Approximate values from a learned model for known or invented materials (not first-principles results)

[ML-r2SCAN] Al2CaNdO9PtY [P-1, no. 2]: formation energy = -2.98 eV/atom
[ML-PBEsol] Y5Zr2Sc8Sb5As8 [I4/m]: formation energy = -1.24 eV/atom
[ML-r2SCAN] Mg2Pd7 [R-3m, no. 166]: formation energy = -0.37 eV/atom
[ML-r2SCAN+rVV10] OsP8Ru [P-31c, no. 163]: formation energy = -0.44 eV/atom
[ML-r2SCAN] AlMgScZn [F-43m, no. 216]: formation energy = -0.29 eV/atom
[ML-r2SCAN+U+rVV10] Cl24Cs10MgU3 [P21/m, no. 11]: formation energy = -2.27 eV/atom
[ML-r2SCANh] CuGa5O8 [F-43m]: formation energy = -1.86 eV/atom
[ML-r2SCAN] AgPt2O6 [P-31m]: formation energy = -0.41 eV/atom